Surrogate-model predictions

MgO (Fm-3m), Lu migration by the interstitial mechanism, rock-salt, charge +3 by surrogate r2SCAN => migration barrier 3.4 eV
Te1 Zn1, diffusion of interstitial chromium, triply positive by estimated HSE06 => migration barrier 1.17 eV